rhombohedral Pd3Pt (01-15) in R-3m | ML-r2SCAN | specific surface energy 1.68 J m⁻²
rhombohedral Cu6Ga in R-3 | ML-r2SCAN | plasma frequency ωp 8.11 eV
orthorhombic Nb5InC2 (001) in Immm | ML-r2SCAN | workfunction 4.20 eV
LaPd2Si2 in P4/nmm, neutral Pd vacancy, Pd-rich | ML-r2SCAN | defect formation energy 1.91 eV